Estimates, from a fitted model

Columns: ML-estimated band gap [eV]; ML-estimated total thermal conductivity [W/m·K]; ML-estimated atomic volume [Å³]
RbSbS$_3$, 2.15 1.04 28.8
Rb$_2$HgS$_2$, 3.05 0.87 33.6
K$_{0.9}$Na$_{0.1}$SnAsS$_5$, 2.21 0.99 26.0
K$_3$YbMo$_3$O$_{12}$, 3.07 1.91 17.25
Cu$_2$ZnSnS$_{2.06}$Se$_{1.94}$, 1.29 2.99 21.4
CaNb$_2$O$_{11}$P$_{1.92}$I$_{0.08}$, 3.39 2.16 13.15
Sb$_2$Te$_4$SGe$_2$, 0.65 0.497 28.2
EuSb0.05P1.95S4, 2.03 1.43 23.4
CsNa2As, 0.70 0.87 30.2
Na$_2$BeCd$_2$Se$_4$, 2.52 0.97 24.0
In4O5, 1.69 8.7 13.67
NaNb$_{1.6}$Ta$_{0.4}$PS$_{10}$, 1.69 1.36 23.3
Ba0.9Cu0.1YAgS3, 2.49 1.07 23.7
gold monosulfide, 1.10 4.08 21.0
KCrSb$_{0.2}$P$_{1.8}$S$_7$, 1.84 1.23 23.7
Rb0.08Cs0.92Tl0.9Cl3, 2.50 0.469 33.4
Hg$_{0.16}$Cd$_{0.64}$In$_{2.1}$Ag$_{0.1}$Se$_4$, 1.41 1.24 28.1
LiPS$_2$, 2.25 2.86 18.93
Pd2SiO4, 2.24 9.4 11.85
K$_3$BaMnN$_3$, 0.84 1.75 21.7
Gd$_{1.8}$La$_{0.2}$CCl$_2$, 0.46 2.48 23.1
HfSnB$_4$Se$_9$, 1.70 1.32 22.3
Pr0.06Y1.94ZnMnO6, 2.19 2.29 11.21
Cs$_{0.95}$Li$_{0.05}$TaSe$_2$O$_7$, 4.45 1.40 16.77